According to ML-r2SCAN with hybrid band edges, a monolayer molybdenum diselenide channel with an Al$_{0.6}$Zr$_{0.4}$O$_{1.03}$N$_{0.44}$ dielectric (remark: a learned potential made the glass; this method failed a lab check) has a conduction band offset (Al$_{0.6}$Zr$_{0.4}$O$_{1.03}$N$_{0.44}$ relative to MoSe$_{2}$) of 1.39 eV.
At the ML-r2SCAN+rVV10 with HSE06 band edges level, a TaNi$_{2}$(001) [I4/mmm] contact to indium fluoride (01$\bar{1}$2) [R$\bar{3}$c] (remark: this method failed a lab check) shows an n-type Schottky barrier of 0.80 eV.
At the ML-r²SCAN level, CdTe$_{31}$O$_{48}$ in No. 146 shows an incompressibility of 31.7 GPa.
At the ML-r²SCAN level, Ti$_{3}$Ni$_{2}$ in No. 47 shows a shear modulus G of 46.7 GPa.
At the ML-r2SCAN+rVV10 level, Ca$_{3}$TeSe$_{2}$ in No. 71 shows an average electron effective mass of 0.39 mₑ.
At the ML-r²SCAN level, CaGeSn in No. 216 shows a shear modulus G of 15.2 GPa.
According to ML-r2SCAN with hybrid band edges, an InGaAs$_{2}$ channel with a Si$_{2}$Tb$_{2}$O$_{7}$ dielectric (remark: a learned potential made the glass; this method failed a lab check; 4f levels left out) has a conduction band offset (Si$_{2}$Tb$_{2}$O$_{7}$ relative to InGaAs$_{2}$) of 3.57 eV.
According to ML-r²SCAN, Al$_{3}$Zn$_{3}$Ga$_{10}$Ir$_{11}$Pd$_{2}$Pt$_{3}$ in No. 99 has an ω$_{p}$ of 4.24 eV.